formula  symmetry  case  method  remark  result
ordered CdTe0.75Se0.25  Pmm2  As dopant on a Se site (As_Se)  an ML model of the study of a defect (r²SCAN+rVV10, against HSE06's band edges)  further charges may be stable  E_form (mid-gap Fermi level, growth conditions favoring the defect) 0.5 eV
glassy Ta0.7B0.26Si0.04O2.22  -  -  ML-r²SCAN with HSE06's shift  a learned potential made the glass; this method failed a lab check  estimated band gap energy by the Tauc method 4.8 eV
AuAl5S8  F-43m  -  ML-r2SCAN  -  estimated bandgap energy 1.5 eV
amorphous Zr71B15Ni14  -  -  ML-r2SCAN  a learned potential made the glass; the modulus is about 15% above a fully relaxed glass's  Young's modulus of elasticity 83 GPa
glassy Al0.59Ga0.41O1.5  -  -  ML-r²SCAN with HSE06's shift  a learned potential made the glass; this method failed a lab check  estimated band gap energy by the Tauc method 4.2 eV
ZrB2(11-20)/Ga7Te10(01-12)  -  -  ML-r²SCAN+rVV10 with HSE06 band edges  this method failed a lab check  electron Schottky barrier 0.8 eV
(3 1 0) ZnHF surface  I4/m  -  ML-r²SCAN+rVV10  -  surface energy γ 0.3 J m⁻²
glassy Si0.66La0.25Y0.09O1.83  -  -  ML-r²SCAN+rVV10  a learned potential made the glass  density 3.8 g/cm3
ScOAl  Pnma  -  ML-r2SCAN  -  ΔHf -2.2 eV/atom
Cu2OF2  R-3c  -  ML-r²SCAN and HSE06  -  optical permittivity ε_opt 3.2
glassy Zn0.15Sb0.07Se0.78  -  -  ML-r²SCAN with HSE06's shift  a learned potential made the glass; this method failed a lab check  estimated band gap energy by the Tauc method 1.3 eV
(1 1 0) Ca2Mn2SnO8 surface  C2/m  from the bulk band edges  ML-HSE06  -  valence band maximum below the vacuum level 6.7 eV
K2PO3F  Pnma  antisite O on the F sublattice (O_F), in the growth that favours it most  ML-r²SCAN with HSE06 band edges  further charges may be stable  defect formation energy at mid-gap 0.2 eV
β-Al0.5In0.25Ga1.25O3/β-AlInxGa1−xO3 (x = 0.5) heterojunction, pseudomorphic on β-Al0.5In0.25Ga1.25O3(001)  -  -  an ML model of a dielectric-dependent hybrid + SOC  this method failed a lab check  VBM of β-Al0.5In0.25Ga1.25O3 relative to β-AlIn0.5Ga0.5O3 0.1 eV
Ga2AlS4  P63/mmc  -  ML-HSE06  -  estimated bandgap energy 2.5 eV
Pd(001) on ZrSiO4(101) (zircon structure)  -  -  ML-r²SCAN+rVV10 with HSE06 band edges  -  electron Schottky barrier 3.6 eV